Estimated by a model fitted to DFT

surrogate r2SCAN+rVV10 run on Er(0001)/KNdS2(10-11) interface (remark: this method failed a lab check: work of separation) finished: work of separation = 1.15 J/m2
surrogate r2SCAN+rVV10 run on Bi2TeO6(010)/hexagonal GaN(11-20) interface finished: work of separation = 2.75 J/m2
surrogate r2SCAN+rVV10 run on Ti8C5(0001)/Mo(100) interface finished: work of separation = 5.17 J/m2
surrogate r2SCAN+rVV10 run on CuZn(110) on HfSi2(101) (C49 structure) (remark: this method has passed no lab check, and failed one on pairs that react) finished: work of separation = 2.47 J/m2
surrogate r2SCAN+rVV10 run on Ti2InN(0001)/MnPd(110) interface finished: work of separation = 4.1 J/m2
surrogate r2SCAN+rVV10 run on CuAu(101)/Li2ZrF6(10-10) interface (remark: this method failed a lab check: work of separation) finished: work of separation = 0.35 J/m2
surrogate r2SCAN+rVV10 run on Er2O2Se(01-11)/GdNbO4(010) interface finished: work of separation = 0.88 J/m2
surrogate r2SCAN+rVV10 run on Pd7Se4(100)/TiGa3(112) interface finished: work of separation = 2.64 J/m2
surrogate r2SCAN+rVV10 run on P6422 TaSi2(10-11) on Pnma Sr2Si(100) (remark: this method failed a lab check: work of separation) finished: work of separation = 1.59 J/m2
surrogate r2SCAN+rVV10 run on LuS(100)/LaCu2(0001) interface finished: work of separation = 1.85 J/m2
surrogate r2SCAN+rVV10 run on cubic BN(100)/Ba3TiS5(001) interface finished: work of separation = 1.53 J/m2
surrogate r2SCAN+rVV10 run on TiSe2(0001)/Ti2O3(11-20) interface finished: work of separation = 0.57 J/m2
surrogate r2SCAN+rVV10 run on P4/mmm FePd(001) on Pnma YScO3(001) (remark: this method failed a lab check: work of separation) finished: work of separation = 2.17 J/m2
surrogate r2SCAN+rVV10 run on TaP(001)/TmIn3(100) interface finished: work of separation = 4.07 J/m2
surrogate r2SCAN+rVV10 run on Mo5Ge3(101)/ZrCoBi(110) interface (remark: this method failed a lab check: work of separation) finished: work of separation = 2.54 J/m2
surrogate r2SCAN+rVV10 run on TaC(100)/Cu2CdSnTe4(103) interface (remark: this method failed a lab check: work of separation) finished: work of separation = 0.89 J/m2
surrogate r2SCAN+rVV10 run on Ni3Si(110)/GaP(110) interface (remark: this method failed a lab check: work of separation) finished: work of separation = 2.85 J/m2
surrogate r2SCAN+rVV10 run on TiB2(10-12)/NbPd3(001) interface finished: work of separation = 4.45 J/m2
surrogate r2SCAN+rVV10 run on Ca2ZnN2(001)/ZnV2O6(10-1) interface finished: work of separation = 0.93 J/m2
surrogate r2SCAN+rVV10 run on P-31c Ti6O(0001) on P-3m1 Ti2O(0001) finished: work of separation = 4.8 J/m2
surrogate r2SCAN+rVV10 run on Cu(111)/NaLuS2(0001) interface (remark: this method failed a lab check: work of separation) finished: work of separation = 0.52 J/m2
surrogate r2SCAN+rVV10 run on CaH2(011)/Li2PdO2(001) interface finished: work of separation = 0.99 J/m2
surrogate r2SCAN+rVV10 run on Cmcm YGe(010) on Pm-3m TbZn(100) finished: work of separation = 2.43 J/m2
surrogate r2SCAN+rVV10 run on Fm-3m Cs2SnCl6(111) on I4/mmm KrF2(101) finished: work of separation = 0.15 J/m2
surrogate r2SCAN+rVV10 run on Ta5Si3(110)/Nb5Si3(110) interface finished: work of separation = 6.03 J/m2
surrogate r2SCAN+rVV10 run on Pm-3m Mg3NF3(100) on F-43m NbRuSb(110) finished: work of separation = 1.02 J/m2
surrogate r2SCAN+rVV10 run on Fm-3m Pt(100) on P4/nmm AgLaOS(001) (remark: this method failed a lab check: work of separation) finished: work of separation = 2.3 J/m2
surrogate r2SCAN+rVV10 run on HfB2(0001)/HfO2(010) (Pbca) interface (remark: this method failed a lab check: work of separation) finished: work of separation = 3.46 J/m2
surrogate r2SCAN+rVV10 run on Ni3P(110)/TaSb2(20-1) interface finished: work of separation = 1.78 J/m2
surrogate r2SCAN+rVV10 run on P63/mmc VP(10-10) on P41212 Ti5Si4(101) finished: work of separation = 3.3 J/m2
surrogate r2SCAN+rVV10 run on Pm-3m LiTl(100) on Pnma PdSi(011) finished: work of separation = 1.85 J/m2
surrogate r2SCAN+rVV10 run on PrMg2(111)/VB2(10-11) interface finished: work of separation = 2.79 J/m2